# Approximate values from a learned model (not simulated directly)

According to ML-r2SCAN+rVV10, glassy Cr11Ge44Se45 (at.%) (remark: a learned potential made the glass) has a volumetric mass density of 4.77 g/cm³. According to ML-r2SCAN+rVV10, amorphous Te67Zr17Sn16 oxide (remark: a learned potential made the glass) has a volumetric mass density of 5.50 g/cm³. At the ML-r2SCAN+rVV10 level, amorphous Zr62Ba21Lu13La4 oxide (remark: a learned potential made the glass) shows a volumetric mass density of 5.82 g/cm³. According to ML-r2SCAN+rVV10, glassy (HfO2)0.895(Al2O3)0.072(La2O3)0.033 (remark: a learned potential made the glass) has a volumetric mass density of 8.67 g/cm³. According to ML-r2SCAN+rVV10, amorphous La69Co31 oxynitride with 8% N (remark: a learned potential made the glass) has a volumetric mass density of 6.14 g/cm³. At the ML-r2SCAN+rVV10 level, glassy (La2O3)0.455(Ta2O5)0.364(ZrO2)0.182 (remark: a learned potential made the glass) shows a volumetric mass density of 7.01 g/cm³. According to ML-r2SCAN+rVV10, glassy Y11As6Sb3Se80 (at.%) (remark: a learned potential made the glass) has a volumetric mass density of 4.56 g/cm³. At the ML-r2SCAN+rVV10 level, glassy (La2O3)0.37(SiO2)0.438(TiO2)0.192 (remark: a learned potential made the glass) shows a volumetric mass density of 4.99 g/cm³. At the ML-r2SCAN+rVV10 level, glassy Sn9Si11Te61Se19 (at.%) (remark: a learned potential made the glass) shows a volumetric mass density of 5.13 g/cm³. According to ML-r2SCAN+rVV10, amorphous Al41Mo39Mg14B6 oxide (remark: a learned potential made the glass) has a volumetric mass density of 4.13 g/cm³. At the ML-r2SCAN+rVV10 level, glassy Ga33Te31Se36 (at.%) (remark: a learned potential made the glass) shows a volumetric mass density of 5.03 g/cm³. According to ML-r2SCAN+rVV10, amorphous Sb49Zr27La24 oxide (remark: a learned potential made the glass) has a volumetric mass density of 5.75 g/cm³. At the ML-r2SCAN+rVV10 level, glassy Ge11As34Se55 (at.%) (remark: a learned potential made the glass) shows a volumetric mass density of 4.34 g/cm³. According to ML-r2SCAN+rVV10, glassy (Nb2O5)0.25(TiO2)0.425(ZrO2)0.325 (remark: a learned potential made the glass) has a volumetric mass density of 4.61 g/cm³. At the ML-r2SCAN level, melt-quenched amorphous Co53Ni34P13 (at.%) (remark: a learned potential made the glass) shows a volumetric mass density of 8.43 g/cm³. According to ML-r2SCAN+rVV10, amorphous As66Al34 oxynitride with 49% N (remark: a learned potential made the glass) has a volumetric mass density of 4.23 g/cm³. According to ML-r2SCAN+rVV10, amorphous Mg54B22Zn16Ti8 oxide (remark: a learned potential made the glass) has a volumetric mass density of 3.31 g/cm³. At the ML-r2SCAN+rVV10 level, amorphous 98SiO2-2La2O3 (mol%) (remark: a learned potential made the glass) shows a volumetric mass density of 2.39 g/cm³. At the ML-r2SCAN+rVV10 level, glassy (Nb2O5)0.369(TiO2)0.462(Bi2O3)0.169 (remark: a learned potential made the glass) shows a volumetric mass density of 5.35 g/cm³. At the ML-r2SCAN+rVV10 level, amorphous Ga81Zr12Al7 oxynitride with 54% N (remark: a learned potential made the glass) shows a volumetric mass density of 5.23 g/cm³. According to ML-r2SCAN, amorphous Zr38Cu21Mo26N15 (remark: a learned potential made the glass) has a volumetric mass density of 7.72 g/cm³. At the ML-r2SCAN level, amorphous Co64Fe24Si12 (remark: a learned potential made the glass) shows a volumetric mass density of 8.04 g/cm³. At the ML-r2SCAN+rVV10 level, amorphous Ge53Sb21Te26 (remark: a learned potential made the glass) shows a volumetric mass density of 5.60 g/cm³. At the ML-r2SCAN+rVV10 level, amorphous Si39Al32Mo29 oxynitride with 34% N (remark: a learned potential made the glass) shows a volumetric mass density of 3.80 g/cm³. At the ML-r2SCAN+rVV10 level, glassy (SiO2)0.573(Al2O3)0.116(CaO)0.207(B2O3)0.104 (remark: a learned potential made the glass) shows a volumetric mass density of 2.47 g/cm³. According to ML-r2SCAN+rVV10, amorphous Al68Ti32 oxide (remark: a learned potential made the glass) has a volumetric mass density of 3.46 g/cm³. At the ML-r2SCAN+rVV10 level, glassy (ZnO)0.64(In2O3)0.143(SiO2)0.217 (remark: a learned potential made the glass) shows a volumetric mass density of 5.28 g/cm³. At the ML-r2SCAN+rVV10 level, glassy (Al2O3)0.372(SrO)0.54(P2O5)0.088 (remark: a learned potential made the glass) shows a volumetric mass density of 3.53 g/cm³. At the ML-r2SCAN+rVV10 level, amorphous Bi64As36 oxide (remark: a learned potential made the glass) shows a volumetric mass density of 7.25 g/cm³. At the ML-r2SCAN level, amorphous Zr61Si31Ta8 (remark: a learned potential made the glass) shows a volumetric mass density of 6.60 g/cm³. According to ML-r2SCAN+rVV10, glassy (HfO2)0.67(ZrO2)0.18(WO3)0.15 (remark: a learned potential made the glass) has a volumetric mass density of 8.09 g/cm³. At the ML-r2SCAN+rVV10 level, glassy (SiO2)0.653(ZnO)0.173(SnO2)0.153(Ga2O3)0.02 (remark: a learned potential made the glass) shows a volumetric mass density of 3.32 g/cm³.